Estimates, from a fitted model

For each compound: ML-estimated highest phonon frequency [cm⁻¹]; ML-estimated melting temperature [K]; ML-estimated bulk modulus B [GPa]
Sm3TaSe3O4 = 620 1941 90
BaPb2F6 = 340 1126 50
RbSm(Te2O5)2 = 780 1140 39
Cr5C2O2 = 700 1905 210
Sr2ZnSeO6 = 770 1557 140
CaVO3Cl = 880 1307 65
AlInZn4O7 = 670 2033 160
PrNbO4 = 810 1984 130
Ba0.604Eu0.3793La0.0077Ti1.01O2.97 = 720 1944 140
K2Mn3GaO8 = 720 1481 80
Pm-3m SrMn6 = 280 1310 67
R32 NdAl3(NO3)4 = 1400 948 64
Fe0.2Cu0.8Al2O4 = 810 1763 200
TaKSi3Se9 = 510 1053 20
ErWB2 = 720 2534 210
SiIN = 1200 1084 30
Cs3Sm2Br9 = 180 1045 14
Rb3AgI3Br = 130 754 13
IrAuN2 = 770 1416 230
LaNbC3O10 = 1600 1186 66
Li2Ni(WSe4)2 = 360 1018 40
Ge0.7Sn0.3 = 270 784 65
Fm-3m Ba2LiIO6 = 710 1576 90
NaFeBi2As3 = 250 772 37